| compound | symmetry | case | theory | remark | result |
|---|---|---|---|---|---|
| Cu3In2GaSe6 | C2 | N on Se's site | ML-r²SCAN with HSE06 band edges | further charges may be stable | (0/1-) charge transition level above the VBM 0.0 eV |
| TlSiAsS | P3m1, #156 | T = 300 K | ML-r²SCAN+rVV10 | - | κ<sub>L</sub> (isotopically pure) 1.8 W/m-K |
| tetragonal BaCu<sub>2</sub>O<sub>2</sub>(100)/hexagonal K<sub>3</sub>Bi(0001) heterostructure | - | - | ML-r²SCAN+rVV10 with HSE06 band edges | - | valence band discontinuity ΔE<sub>v</sub> (positive if higher in BaCu<sub>2</sub>O<sub>2</sub>) -1.2 eV |
| glassy Si<sub>0.6</sub>Ca<sub>0.38</sub>B<sub>0.02</sub>O<sub>1.61</sub> | - | - | ML-r²SCAN with HSE06's shift | a learned potential made the glass; this method failed a lab check | predicted E<sub>Tauc</sub> 6.5 eV |
| Be<sub>6</sub>AlGeHC<sub>2</sub>S<sub>5</sub> | I4mm, #107 | - | ML-r²SCAN | - | directionally averaged lattice thermal conductivity κ<sub>l</sub> at room temperature for a monoisotopic composition (Peierls–Boltzmann equation, r2SCAN) 38 W/m-K |
| Cs<sub>8</sub>Hf<sub>4</sub>Se<sub>3</sub>S<sub>9</sub> | Cm, #8 | (11-2) facet | ML-r²SCAN+rVV10 | - | E<sub>surf</sub> 0.3 J/m^2 |
| glassy Ba<sub>0.5</sub>Hf<sub>0.33</sub>Ta<sub>0.17</sub>O<sub>1.585</sub> | - | - | ML-r²SCAN | a learned potential made the glass | ε<sub>s</sub> 15 |
| glassy Y<sub>0.63</sub>Hf<sub>0.37</sub>O<sub>1.685</sub> | - | - | ML-r²SCAN | a learned potential made the glass | ε<sub>s</sub> 19 |
| tetragonal Zr<sub>5</sub>Te<sub>4</sub>(110)/rhombohedral MgCN<sub>2</sub>(01-12) contact | - | - | ML-r²SCAN+rVV10 with HSE06 band edges | this method failed a lab check | φ<sub>Bn</sub> 1.8 eV |
| a-Ta<sub>0.8</sub>Al<sub>0.2</sub>O<sub>2.3</sub> on top of AlGaAs<sub>2</sub> | - | - | ML-r²SCAN with hybrid band edges | a learned potential made the glass; this method failed a lab check | conduction band discontinuity ΔE<sub>c</sub> (positive if higher in Ta<sub>0.8</sub>Al<sub>0.2</sub>O<sub>2.3</sub>) 0.5 eV |
| Ta<sub>3</sub>Be | Pm-3n, #223 | Be–Ta exchange defect, charge: 0 | ML-r²SCAN | - | energy cost of swapping two nearby atoms 0.6 eV |
| Ni<sub>8</sub>Ru | I4/mmm, #139 | (001) facet | ML-r²SCAN | - | electron work function 4.5 eV |
| Zr<sub>2</sub>MgO | Pm, #6 | - | ML-r²SCAN | - | room-temperature resistivity 57 μΩ cm |
| junction between Al<sub>x</sub>Ga<sub>1−x</sub>As (x = 0.6875) and In<sub>0.3125</sub>Al<sub>0.5</sub>Ga<sub>0.1875</sub>P, coherently strained to (001)-oriented AlP<sub>0.8125</sub>Sb<sub>0.1875</sub> | - | - | ML-HSE06 with spin–orbit coupling | this method failed a lab check | valence band discontinuity ΔE<sub>v</sub> (positive if higher in Al<sub>0.6875</sub>Ga<sub>0.3125</sub>As) 0.4 eV |
| NaTaO3/KNbO3 on BaHf0.75Ti0.25O3(001) | - | - | an ML model of a dielectric-dependent hybrid with spin–orbit coupling | this method failed a lab check | valence band discontinuity ΔE<sub>v</sub> (positive if higher in NaTaO<sub>3</sub>) -0.2 eV |
| Sr<sub>3</sub>Ga on a-Al<sub>2</sub>O<sub>3</sub> | - | - | ML-r²SCAN | a learned potential made the glass; this method failed a lab check | metal gate effective work function 3.2 eV |
| Cd5Te4Se | P3m1 | (11-20) surface | ML-r²SCAN | - | ionization potential (IP) 5.6 eV |
| Bi<sub>6</sub>TeO<sub>12</sub> | R-3, #148 | (21-34) facet, from the bulk band edges | ML-r²SCAN | - | ionization potential (IP) 5.6 eV |
| silver orthovanadate | P2<sub>1</sub>2<sub>1</sub>2<sub>1</sub>, #19 | Ag-on-vanadium antisite defect (Ag<sub>V</sub>) | ML-r²SCAN with HSE06 band edges | further charges may be stable | (0/1-) charge transition level above the VBM 1.0 eV |
| AsF3 | Pna21 | - | ML-r²SCAN+rVV10 | - | predicted E<sub>g</sub> 5.8 eV |
| amorphous Si19S81 | - | - | ML-r²SCAN+D3 | a learned potential made the glass | ΔE<sub>form</sub> -0.3 eV/atom |
| glassy Co<sub>0.32</sub>Si<sub>0.42</sub>P<sub>0.26</sub> | - | - | ML-r²SCAN | a learned potential made the glass | per-atom formation energy -0.1 eV/atom |
| HfGe<sub>4</sub>O<sub>10</sub> | Pbcn, #60 | - | ML-r²SCAN | - | predicted E<sub>g</sub> 3.3 eV |
| TlHf4S8 | R-3m | - | ML-r²SCAN+rVV10 | - | predicted E<sub>g</sub> 0.0 eV |